Machine-learning estimates, not calculations

* zinc-blende GaAs, defect pair of a tellurium-for-arsenic substitution and a sodium-for-gallium substitution: ML-estimated HSE06 binding energy (positive if they attract) (Na_Ga(-1) + Te_As(+1) → Na_Ga–Te_As(0)) 0.67 eV
* beta-Ga2O3, defect pair of a tungsten-for-gallium substitution and a germanium-for-gallium substitution: surrogate HSE06 binding energy (positive if they attract) (between neutral defects) -0.05 eV
* bixbyite In2O3, vacancy-assisted diffusion of substitutional chlorine on oxygen sites, 1+ charge state: ML-HSE06 migration barrier 2.75 eV
* monoclinic HfO2 (space group P21/c), Li on Hf's site next to Y on Hf's site: ML-HSE06 binding energy (positive if they attract) (Fermi level at the conduction band's bottom) -0.45 eV
* α-quartz GeO2, interstitial boron diffusion, 1- charge state: estimated r2SCAN migration barrier 2.01 eV
* alpha-quartz SiO2, defect pair of a lithium-for-silicon substitution and a carbon-for-silicon substitution: estimated HSE06 binding energy (positive if they attract) (Fermi level at the conduction band's bottom) 0.48 eV
* cubic diamond (C), boron-vacancy complex: estimated HSE06 (remark: shallow levels aren't counted) transition level above valence band (-1/-2) 3.28 eV
* 4H-SiC (space group P63mc), Al on Si's site next to Se on Si's site: estimated HSE06 (remark: shallow levels aren't counted) transition level above valence band (0/-1) 2.6 eV
* wurtzite AlN, defect pair of interstitial beryllium and a lithium-for-aluminum substitution: estimated HSE06 binding energy (positive if they attract) (Li_Al(-2) + Be_i(+2) → Li_Al–Be_i(0)) 3.87 eV
* alpha-Ge, defect pair of interstitial nickel and aluminum at a substitutional site: estimated HSE06 binding energy (positive if they attract) (Al_Ge(-1) + Ni_i(0) + h⁺ → Al_Ge–Ni_i(0)) 0.46 eV
* wurtzite ZnO, defect pair of an antimony-for-zinc substitution and a gallium-for-zinc substitution: ML-estimated HSE06 (remark: shallow levels aren't counted) transition level above valence band (+3/+2) 1.25 eV
* sapphire (Al2O3), defect pair of interstitial sodium and an iodine-for-oxygen substitution: surrogate HSE06 (remark: shallow levels aren't counted) transition level above valence band (+3/+2) 0.36 eV
* Si2N2O (space group Cmc21), oxygen–nitrogen divacancy: surrogate HSE06 binding energy (positive if they attract) (v_N(0) + v_O(0) → v_N–v_O(0)) 0.64 eV
* ordered Hf0.5Zr0.5O2 (space group Pc), defect pair of interstitial copper and a carbon-for-oxygen substitution, ordered alloy structure: estimated HSE06 (remark: shallow levels aren't counted) transition level above valence band (+3/+1) 2.77 eV
* wurtzite BeO (space group P63mc), Ti on Be's site next to interstitial N: ML-predicted HSE06 binding energy (positive if they attract) (Ti_Be(+1) + N_i(-1) → Ti_Be–N_i(0)) 2.2 eV
* 2H-MoS2, defect pair of interstitial hydrogen and a magnesium-for-molybdenum substitution: surrogate HSE06 binding energy (positive if they attract) (between neutral defects) 1.78 eV
* α-CaF2, defect pair of a scandium-for-calcium substitution and a silver-for-calcium substitution: estimated HSE06 binding energy (positive if they attract) (Ag_Ca(-1) + Sc_Ca(0) → Ag_Ca–Sc_Ca(-1)) 0.3 eV
* diamond-cubic Si, interstitial cobalt diffusion, 3+ charge state: surrogate r2SCAN migration barrier 0.93 eV
* cubic ZnTe, defect pair of interstitial manganese and interstitial potassium: ML-estimated HSE06 (remark: shallow levels aren't counted) transition level above valence band (+1/0) 1.81 eV
* wurtzite GaN, vacancy-assisted diffusion of substitutional nickel on gallium sites, 4- charge state: ML-HSE06 migration barrier 2.09 eV
* β-Si3N4 (space group P63/m), defect pair of a titanium-for-silicon substitution and a selenium-for-nitrogen substitution: ML-estimated HSE06 binding energy (positive if they attract) (Fermi level at the conduction band's bottom) 0.03 eV
* zinc-blende ZnSe, interstitial ruthenium diffusion, 3+ charge state: surrogate r2SCAN migration barrier 1.03 eV
* monoclinic ZrO2, vacancy-assisted diffusion of substitutional silicon on oxygen sites, 2- charge state: ML-r2SCAN migration barrier 3.03 eV
* rhombohedral LaAlO3 (space group R-3c), defect pair of interstitial chlorine and a carbon-for-oxygen substitution: estimated HSE06 binding energy (positive if they attract) (Fermi level at the valence band's top) -0.46 eV
* zinc-blende BN, interstitial potassium diffusion, 1+ charge state: ML-r2SCAN migration barrier 1.73 eV
* rutile TiO2, defect pair of interstitial manganese and a fluorine-for-oxygen substitution: estimated HSE06 (remark: shallow levels aren't counted) transition level above valence band (+4/+3) 1.54 eV
* rutile SnO2 (space group P42/mnm), In on Sn's site next to Mg on Sn's site: ML-estimated HSE06 (remark: shallow levels aren't counted) transition level below conduction band (-1/-2) 1.32 eV